Rough figures, taken from calculations and perturbed at random

{"formula": "monoclinic HfO2", "case": "complex of Sn substituting for Hf and the Ba_Hf substitutional defect at nearest-neighbour separation", "xc": "approximate HSE06", "remark": "the host may rearrange around Ba_Hf–Sn_Hf(+1); a lower state of Ba_Hf–Sn_Hf(+1) may be missing; the host may rearrange around Ba_Hf(+1); a lower state of Ba_Hf(+1) may be missing", "energy released by the reaction Ba_Hf(+1) + Sn_Hf(0) → Ba_Hf–Sn_Hf(+1) [eV]": 0.65}